Wherever a method is named below, the value is a machine-learned estimate of what it would give, not a calculation or measurement. Some random noise has been added.

The ML-predicted r2SCAN+rVV10 prediction for the impurity-modified work of separation of TiN (001) in contact with HfC (001) across an interface containing 9.3 atoms of Cl per square nanometre (remark: this method has passed no lab check, and failed one on pairs that react) is 1.0 J/m^2.
Our ML-predicted r²SCAN estimate of the segregation energy per dopant atom for one F atom in an interstitial position at the interface of Lu₅Si₃ (relaxed from COD 7222809) on Si (001) (remark: an idealized interface) is -1.4 eV.
For the stepwise interstitial binding energy for one C atom in an interstitial position bound to a vacancy decorated with four Ge on adjacent substitutional sites in Si (remark: all defects neutral), the ML-predicted HSE06 value is about 5.2 eV.
With the ML-predicted HSE06 functional, the total cluster binding energy for a vacancy whose nearest neighbours include three C and one B in diamond-cubic Ge (Fd-3m) (remark: all defects neutral) works out to 0.6 eV.
Density functional theory with ML-predicted HSE06 puts the complex binding energy for neutral defects (energy released on pairing) for the complex formed by As incorporated on the Si sublattice and Au incorporated on the Ge sublattice in zinc-blende Si$_{0.5}$Ge$_{0.5}$ (F$\bar{4}$3m, compositionally ordered alloy) at 1.3 eV.
Here the association energy for neutral pair from neutral constituents (energy cost of separating the pair) for an As–F defect pair (As_Si–F_i) in zinc-blende Si0.5Ge0.5 (chemically ordered alloy) is given by ML-predicted HSE06 as 1.6 eV.
The complex binding energy (neutral pair from neutral constituents, positive = bound) obtained with ML-predicted HSE06 for interstitial Nb next to interstitial Ta in tetragonal SrTiO3 (I4/mcm) is 1.77 eV.
Q: What is the ML-predicted HSE06 association energy (neutral pair from neutral constituents, isolated defects minus complex) for the (Naᵢ–B_Ge) defect complex in diamond-cubic Ge? A: 1.1 eV.
As for a vacant site bordered by four Bi in substitutional positions in diamond cubic Si (Fd-3m) after capturing a single Mo interstitial (remark: all defects neutral), the binding energy of the added interstitial with ML-predicted HSE06 comes out at 0.6 eV.
With exchange and correlation described by ML-predicted r²SCAN, the segregation energy (final minus initial energy as the dopant leaves the semiconductor interior for the best interface site) for Zn substituting for Si in the interfacial region of ErSi (CrB type)/SiGe (001) (remark: an idealized interface) is -1.5 eV.
The ML-predicted r²SCAN number for the separation energy per unit area (after relaxation, impurity kept on the side that minimizes the energy) of AgMg (110) bonded to Si-terminated Ti₃SiC₂ (0001) with an amount of B equivalent to 1/2 ML in between (remark: not checked against measurements) is 1.47 J/m^2.
The ML-predicted r²SCAN value of the work of separation after relaxation for Pd (001) on BaO-terminated BaTiO₃ (001) with 12.6 atoms of S per square nanometre where the two meet (remark: not checked against measurements) is 0.53 J/m^2.
With the ML-predicted HSE06 functional, the binding energy E_b (neutral pair from neutral constituents, energy released on pairing) for the selenium-tantalum pair (Se_O–Ta_i) in rhombohedral lanthanum aluminum oxide works out to 0.8 eV.
Applied to a single Bi3AsV defect in diamond-cubic Ge (Fd-3m) (remark: all defects neutral), ML-predicted HSE06 gives the total cluster binding energy as 6.5 eV.
The binding energy (positive if they attract) (between neutral defects) obtained with ML-predicted HSE06 for N on O's site next to interstitial W in cubic Y2O3 (Ia-3) is about 4.89 eV.
For reference, the ML-predicted r²SCAN relaxed film-substrate work of separation for Pt₃Sn (111) on InTaO₄ (010) with B at 0.20 monolayer coverage where the two meet (remark: not checked against measurements) is about 1.2 J/m^2.
